| formula | space group | theory | remark | result |
|---|---|---|---|---|
| Al(111)/KMgF₃(110) interface | - | ML-r²SCAN+rVV10 with HSE06 band edges | - | n-SBH 2.5 eV |
| Pu6Tl9BiSb2Se18 | C2/m | ML-HSE06 with spin-orbit coupling where it matters, over all directions | - | electron effective mass m* 5 m0 |
| a-NiCuTaZr (atomic ratio Ni:Cu:Ta:Zr = 45:29:17:9) | - | ML-r2SCAN meta-GGA | a learned potential made the glass | formation energy per atom -0.1 eV atom⁻¹ |
| hexagonal BaZr₈Mn₁₀In | P6₃/mcm, #193 | ML-r2SCAN meta-GGA | - | B0 65 GPa |